crystal; space group; theory; estimated band gap [eV]
Zr3Cu4Ag2Se2S7; P2; ML-HSE; 1.86
monoclinic RbTlMgSeS2; C2/m; ML-HSE; 2.02
trigonal bismuth magnesium indium telluride (BiMg2InTe2); P3m1; ML-G0W0 with spin-orbit coupling; 0.78
tetragonal barium platinum oxide (Ba12PtO13); I4/m; ML-HSE; 2.88
tetragonal BaCa2GeO; P4/mmm; ML-HSE; 0.05
orthorhombic barium palladium silicide (BaPdSi2); Pmmn; ML-HSE; 0.00
monoclinic KCaSi3BP5; P2_1/m; ML-HSE; 1.47
monoclinic K8CdHg7Br16Cl8; P2_1/m; ML-HSE; 3.22